These calculated values have been blurred a little, so none is exact

monoclinic HfO₂, nearest-neighbor Al(Hf)–Ca(Hf) pair
functional: approximate HSE06 hybrid DFT
remark: the host may rearrange around Al_Hf–Ca_Hf(-1)
(3−/−) transition level above the valence band: 1.72 eV

theta-Al₂O₃, nearest-neighbor Mg(Al)–Mg(Al) pair
functional: approximate HSE06 hybrid DFT
binding energy Eb for (Mg(Al)–Mg(Al))′′ formed from Mg(Al)′ + Mg(Al)′ (isolated defects minus complex): -0.92 eV

4H-SiC [P6₃mc, No. 186], nearest-neighbor N(C)–Si(C) pair
functional: approximate HSE06 hybrid DFT
binding energy Eb for (N(C)–Si(C))• formed from N(C)• + Si(C)× (isolated defects minus complex): -0.28 eV